Learned estimates of DFT results for materials that may not exist (not first-principles results).

ML-r2SCAN predicts that tetragonal CaErCs2 (space group P4/mmm) has a density of 3.5 g/cm³.
ML-r2SCAN predicts that YGe (space group Pnma) has a states at Fermi level with spin-orbit coupling of 0.43 per eV per atom.
ML-r²SCAN+U predicts that triclinic K2FeZrO4 (space group P-1) (at 300 kelvin) has a lattice thermal conductivity of 3.4 W/(m K).
ML-r²SCAN+rVV10 predicts that monoclinic La4CTe2S (space group P2/m) has a Debye temperature of 272 K.